According to ML-r2SCAN+rVV10 with HSE06 band edges, BaTiO3(010) (Amm2) with a BaS3(100) (P-421m) overlayer has a valence band discontinuity ΔE_v (positive if higher in the film) of 1.83 eV.

At the ML-r²SCAN level, a neutral vacant strontium site in Ga2Sr [No. 63] (Sr-rich conditions) shows an energy of formation of 2.58 eV.

At the ML-r2SCAN+rVV10 with HSE06 band edges level, Ta(110)/GaPO4(01−12) shows an electron Schottky barrier of 2.31 eV.

At the ML-r²SCAN level, Cu2Ni6V [No. 189] shows an estimated E_gap of 0.00 eV.

According to ML-GGA-PBEsol, Ni2GeTe [P-6m2] has a modulus of rigidity (G) of 48.6 GPa.

According to ML-r²SCAN, K2SiBeO4 [No. 7] has a modulus of rigidity (G) of 46.1 GPa.

At the ML-r2SCAN+rVV10 with HSE06 band edges level, SnS2(0001) (P-3m1) with a HgCdTe2(100) (P-4m2) [zincblende (110)] overlayer shows a valence band discontinuity ΔE_v (positive if higher in the film) of 1.95 eV.

At the ML-HSE level, Ta2BeN4 [No. 63] shows an estimated E_gap of 1.09 eV.

According to ML-r2SCAN+rVV10 with HSE06 band edges, the TaSe2/MoTe2 monolayer junction (remark: this method failed a lab check) has an electron Schottky barrier of 1.37 eV.

According to ML-r²SCAN, amorphous As19Ge24Sb15La42 (remark: a learned potential made the glass) has a static relative permittivity ε_r of 24.7.

At the ML-r²SCAN level, AlHf(0001) surface [No. 166] shows a surface energy per unit area of 1.91 J/m².

According to ML-r2SCAN+U, CoO(112) surface [No. 119] has an E_vac − E_VBM of 5.11 eV.

At the ML-r²SCAN level, CdCa2Te3 [No. 15] shows a modulus of rigidity (G) of 21.7 GPa.

According to ML-r2SCAN+rVV10 with HSE06 band edges, S on P's site in SrCa2P2 [P-3m1] (remark: further charges may be stable) has a (+/0) charge transition level above the VBM of 2.27 eV.

According to ML-r²SCAN, HfTaN3 [C2/c] has an electron band mass of 0.93 m0.

According to ML-r2SCAN+rVV10, LiTl(100) (Pm-3m) covered by Pt(100) (Fm-3m) (remark: this method failed a lab check) has a work of separation (WoS) of 3.42 J/m².

According to ML-r²SCAN, Ni5As2 [P63cm] has an enthalpy of formation of -0.20 eV per atom.

According to ML-r²SCAN, NiZnAl7Sr2 [No. 123] has a Drude plasma energy ħΩ_p of 4.29 eV.

At the ML-r²SCAN level, Ni16Si31B [No. 217] shows a Drude plasma energy ħΩ_p of 3.85 eV.

At the ML-HSE level, Ni4Li8Rb3KO8(201) surface [No. 47] (from the bulk band edges) shows an E_vac − E_VBM of 3.24 eV.

At the ML-HSE level, amorphous Ge36As25Se39 (remark: a learned potential made the glass) shows an estimated band gap (tail states excluded) of 1.75 eV.

At the ML-r²SCAN level, a dilute Zr solute in Mo [Im-3m] shows a heat of solution with respect to the pure elemental solute of -0.18 eV.

According to ML-r²SCAN, Ca2SiO3F2 [No. 87] has an ε(0) of 9.2.

According to ML-r²SCAN, Ga2Pt3Co(10-10) surface [No. 191] has an E_vac − E_F of 4.76 eV.

According to ML-r²SCAN, TaSiAs [No. 129] has a bulk modulus K of 171 GPa.

At the ML-r²SCAN level, Cu5Cs3O4 [No. 14] shows an estimated E_gap of 1.81 eV.

According to an ML model of a dielectric-dependent hybrid + spin-orbit coupling, the LaAl0.5Ga0.5O3–SrHfO3 heterointerface on a (001) BaTiO3 substrate (remark: this method failed a lab check) has a valence band discontinuity ΔE_v (positive if higher in the first layer) of 0.58 eV.

At the ML-r2SCAN+rVV10 level, amorphous Fe50Ge50 (ρ = 1.859 g/cm³) (remark: a learned potential made the glass) shows a per-atom formation energy of 0.29 eV per atom.

According to ML-r2SCAN+rVV10, amorphous 96.4HfO2-3.6Nb2O5 (mol%) (remark: a learned potential made the glass) has a Young's modulus of 147 GPa.

At the ML-r2SCAN+rVV10 level, Cu(111) (Fm-3m) covered by PbS(100) (Fm-3m), fit 2 (remark: this method failed a lab check) shows a work of separation (WoS) of 1.28 J/m².

According to ML-r2SCAN with HSE06 band edges, Ga vacancy in GaAlSeS [R3m] (remark: further charges may be stable) has a (0/-) charge transition level above the VBM of 0.30 eV.

At the ML-r2SCAN+rVV10 with HSE06 band edges level, P63/mmc SrIn2P2(0001) on C2/m CuNbO3(110) shows a valence band discontinuity ΔE_v (positive if higher in the film) of 1.49 eV.